Surrogate-model predictions (not first-principles results)

With ML-r2SCAN+rVV10, we obtain for a-HfO2–SiO2 (91 mol% HfO2, 9 mol% SiO2) (remark: a learned potential made the glass) a Young's modulus E of 144 GPa. With ML-DFT (r2SCAN), we obtain for paired Ga-on-Al and Al-on-Ga antisites in tetragonal Al6Zn4In6GaRh [P4/mmm] (charge: 0) an energy cost of swapping two nearby atoms of -0.15 eV. With ML-DFT (r2SCAN), we obtain for monoclinic Zr2Ta2C3(111) surface [C2/m] an E_vac − E_F of 3.62 eV. With ML-DFT (r2SCAN), we obtain for diamond (001) contacted by Lu3Si5 an interfacial energy of 3.57 J m⁻². Calculations on AgSi3S6 [P321] with ML-hybrid DFT (HSE06) yield a predicted band-gap energy of 0.53 eV. With ML-hybrid DFT (HSE06), we obtain for orthorhombic Rb2CoF5 [Pmmm] a predicted band-gap energy of 4.04 eV. Calculations on tetragonal K2TlYTe4(101) surface [I-42m] with ML-r2SCAN+rVV10 yield a specific surface energy of 0.37 J m⁻². Calculations on a-(Ta2O5)0.281(SiO2)0.493(Y2O3)0.089(TiO2)0.137 with an ML model of a learned potential yield a ρ_mass of 4.83 g/cm^3. With ML-DFT (r2SCAN), we obtain for the (001) surface of BaGeSe2 [P21/c] a specific surface energy of 0.32 J m⁻². Calculations on a-Ga10In10Ge17Se63 (at.%) with ML-r2SCAN with HSE06's shift (remark: a learned potential made the glass; this method failed a lab check) yield a predicted optical band gap (Tauc) of 1.53 eV. With ML-DFT (r2SCAN), we obtain for MnNb5Au2 [I4/mmm] a predicted band-gap energy of 0.00 eV. Calculations on GaAsP (P content 56.25%)/GaPSb (Sb content 18.75%) (substrate: GaAs(001)) with ML-HSE06+SOC (remark: this method failed a lab check) yield a ΔE_c (GaP0.8125Sb0.1875 relative to GaAs0.4375P0.5625) of -0.07 eV.